Output of a DFT surrogate for known or invented materials.

When the (01-1) surface of HfZr3O8 (P-1) (from the bulk band edges) is calculated with ML-r2SCAN, the ionisation energy is 6.55 eV.

When RhTe2 (Pa-3) is calculated with ML-r²SCAN, quasi-harmonic to first order, the average linear CTE at 300 K (r2SCAN) is 10.8 10⁻⁶/K.

When Sr₆TePtO₁₈ (C2/m) is calculated with ML-HSE06, the estimated bandgap is 2.71 eV.

We ran ML-r²SCAN+D4 on LaTm₃S₆ (P2₁/m) and found that its bulk elastic modulus is 81 GPa.